Values estimated by a neural network (not simulated directly)

ML-r2SCAN run on ZrAs on InAlP2(110) finished: specific interfacial energy = 0.6 J/m²
ML-HSE06 run on bismuth indium oxide (BiInO₃) (Cmc2₁) finished: enthalpy of formation = -1.3 eV/atom
ML-r2SCAN+rVV10 run on magnesium manganese antimonide (Mg₅MnSb₄) (P3m1) finished: estimated energy band gap = 0.5 eV
ML-r2SCAN+rVV10 with HSE06 band edges run on monolayer PtSe2 on Sb(0001) (remark: this method failed a lab check) finished: electron injection barrier = 0.4 eV